Machine-learning estimates, not calculations

ML-predicted DFT-HSE06 gives a pair made of C incorporated on the O sublattice and N incorporated on the O sublattice in cuprite Cu2O a binding energy E_b (isolated defects minus complex) for neutral defects of 0.79 eV.
estimated DFT-HSE06 gives a pair made of F incorporated on the S sublattice and a S monovacancy in 2H-WS2 [P6_3/mmc, no. 194] a binding energy E_b (isolated defects minus complex) for neutral defects of 0.28 eV.
estimated DFT-HSE06 gives a pair made of Au incorporated on the C sublattice and the Cr interstitial in 4H-SiC [P6_3mc, no. 186] a binding energy E_b (isolated defects minus complex) for Au_C^{0} + Cr_i^{2+} -> (Au_C–Cr_i)^{2+} of 1.41 eV.
ML-estimated DFT-HSE06 gives a pair made of Ca incorporated on the In sublattice and Ge incorporated on the In sublattice in bixbyite In2O3 a binding energy E_b (isolated defects minus complex) for Ca_In^{-} + Ge_In^{+} -> (Ca_In–Ge_In)^{0} of 0.55 eV.
ML-estimated DFT-HSE06 predicts that a pair made of the H interstitial and the Ni interstitial in monoclinic HfO2 has a binding energy E_b (isolated defects minus complex) for H_i^{-} + Ni_i^{0} -> (H_i–Ni_i)^{-} of 0.46 eV.
ML-estimated DFT-HSE06 gives a pair made of the Be interstitial and the H interstitial in m-ZrO2 a binding energy E_b (isolated defects minus complex) for neutral defects of 1.81 eV.
surrogate DFT-HSE06 gives a pair made of Cl incorporated on the O sublattice and the H interstitial in tetragonal rutile SnO2 a binding energy E_b (isolated defects minus complex) for E_F at the VBM of -0.37 eV.
ML-DFT-HSE06 predicts that a pair made of Br incorporated on the O sublattice and Ga incorporated on the Al sublattice in θ-Al2O3 [C2/m, no. 12] has a binding energy E_b (isolated defects minus complex) for Br_O^{2+} + Ga_Al^{0} -> (Br_O–Ga_Al)^{2+} of 0.09 eV.
surrogate DFT-HSE06 predicts that As on Si's site next to interstitial K in alpha-quartz SiO2 [P3221] has a binding energy E_b (isolated defects minus complex) for As_Si^{-} + K_i^{-} -> (As_Si–K_i)^{2-} of 0.68 eV.
ML-estimated DFT-HSE06 gives a pair made of a Zn monovacancy and the Cu interstitial in wurtzite ZnO [P6_3mc, no. 186] a binding energy E_b (isolated defects minus complex) for V_Zn^{-} + Cu_i^{2+} -> (V_Zn–Cu_i)^{+} of 3.22 eV.
ML-estimated DFT-HSE06 predicts that S on As's site next to interstitial Na in zinc-blende GaAs [F-43m] has a binding energy E_b (isolated defects minus complex) for neutral defects of 0.04 eV.
ML-estimated DFT-HSE06 gives Mg on C's site next to interstitial vanadium (V, which isn't a vacancy) in C [Fd-3m] a binding energy E_b (isolated defects minus complex) for E_F at midgap of 4.92 eV.
ML-predicted DFT-HSE06 predicts that a pair made of S incorporated on the N sublattice and the F interstitial in wurtzite GaN has a binding energy E_b (isolated defects minus complex) for S_N^{+} + F_i^{+} -> (S_N–F_i)^{2+} of -0.28 eV.
ML-predicted DFT-HSE06 predicts that a pair made of B incorporated on the La sublattice and Hf incorporated on the Al sublattice in rhombohedral LaAlO3 has a binding energy E_b (isolated defects minus complex) for neutral defects of 1.41 eV.
ML-predicted DFT-HSE06 predicts that Sn on Ge's site next to Zn on Ge's site in diamond-cubic Ge [Fd-3m] has a binding energy E_b (isolated defects minus complex) for neutral defects of 0.1 eV.
ML-DFT-HSE06 gives B on In's site next to a vacancy of P in zinc-blende InP [F-43m] a binding energy E_b (isolated defects minus complex) for B_In^{0} + V_P^{0} -> (B_In–V_P)^{0} of 0.25 eV.
ML-DFT-HSE06 predicts that a pair made of an O monovacancy and the Fe interstitial in sinoite (Si2N2O) has a binding energy E_b (isolated defects minus complex) for V_O^{0} + Fe_i^{0} -> (V_O–Fe_i)^{0} of 1.36 eV.
estimated DFT-HSE06 gives a pair made of K incorporated on the W sublattice and the Co interstitial in 2H-WSe2 a binding energy E_b (isolated defects minus complex) for K_W^{3-} + Co_i^{+} -> (K_W–Co_i)^{2-} of 1.41 eV.
ML-estimated DFT-HSE06 gives a pair made of I incorporated on the O sublattice and P incorporated on the O sublattice in ordered Hf0.5Zr0.5O2 [Pc, no. 7] (an ordered alloy) a binding energy E_b (isolated defects minus complex) for E_F at the CBM of 0.53 eV.
ML-predicted DFT-HSE06 gives a pair made of the Be interstitial and the Co interstitial in diamond cubic Si [Fd-3m, no. 227] a binding energy E_b (isolated defects minus complex) for neutral defects of 0.59 eV.
ML-predicted DFT-HSE06 predicts that a pair made of Ge incorporated on the Be sublattice and Li incorporated on the Be sublattice in wurtzite BeO has a binding energy E_b (isolated defects minus complex) for neutral defects of 4.49 eV.
estimated DFT-HSE06 gives Ga on Mo's site next to Mg on Mo's site in 2H-MoS2 [P63/mmc] a binding energy E_b (isolated defects minus complex) for E_F at the VBM of 0.95 eV.
estimated DFT-HSE06 gives a pair made of Mg incorporated on the Al sublattice and Nb incorporated on the Al sublattice in wurtzite AlN a binding energy E_b (isolated defects minus complex) for E_F at the CBM of -0.2 eV.
ML-DFT-HSE06 gives Re on Al's site next to Te on As's site in zinc-blende AlAs [F-43m] a binding energy E_b (isolated defects minus complex) for Re_Al^{-} + Te_As^{+} -> (Re_Al–Te_As)^{0} of 0.76 eV.
surrogate DFT-HSE06 predicts that a pair made of Be incorporated on the Si sublattice and S incorporated on the N sublattice in beta-Si3N4 has a binding energy E_b (isolated defects minus complex) for Be_Si^{0} + S_N^{+} -> (Be_Si–S_N)^{+} of 1.82 eV.
ML-estimated DFT-HSE06 predicts that a pair made of Hf incorporated on the Zn sublattice and Re incorporated on the Zn sublattice in zinc-blende ZnSe [F-43m, no. 216] has a binding energy E_b (isolated defects minus complex) for neutral defects of 0.43 eV.
estimated DFT-HSE06 gives a pair made of Ca incorporated on the B sublattice and S incorporated on the N sublattice in BN [F-43m, no. 216] a binding energy E_b (isolated defects minus complex) for E_F at midgap of 0.66 eV.
ML-DFT-HSE06 predicts that Ba on Ga's site next to a vacancy of O in beta-Ga2O3 [C2/m] has a binding energy E_b (isolated defects minus complex) for neutral defects of 2.64 eV.
surrogate DFT-HSE06 predicts that Ca on Mg's site next to F on O's site in MgO [Fm-3m] has a binding energy E_b (isolated defects minus complex) for Ca_Mg^{0} + F_O^{+} -> (Ca_Mg–F_O)^{+} of 0.09 eV.